# Properties predicted by machine learning (not first-principles results)

With ML-r2SCAN, we obtain for SnAl2Ag2S6 (C2/m, no. 12) (at T = 300 K) a lattice thermal conductivity in 100 nm grains of 2.51 W/(m K). With ML-r2SCAN, we obtain for Ba3ZrSc7Ga7O26 (C2/c) a predicted gap slope with log volume of -3.63 eV. Calculations on CaZrCo4Pd3 (P-1) with ML-r2SCAN yield an elastic constant (C33) of 195 GPa. Calculations on Mn2NiSe3 (P21/m, no. 11) with ML-r2SCAN+rVV10 yield a predicted band gap with spin-orbit coupling of 0.01 eV. With ML-r2SCAN+rVV10, we obtain for ThHTeBr (C2/c, no. 15) a predicted least direct gap with spin-orbit coupling of 2.07 eV. With ML-r2SCAN+U, we obtain for Fe4O3(AsO4)2 (P-1) (at 300 K) a four phonon percent of heat carrying phonons scattering of 5.47. Calculations on LiNa2K3P18 (P1, no. 1) (at T = 300 K) with ML-r2SCAN+rVV10 yield a lattice thermal diffusivity of 0.280 mm²/s. With ML-r2SCAN, we obtain for MgZnTa4 (Pmmm) a daylight through a 10 nm film of 20.6 %.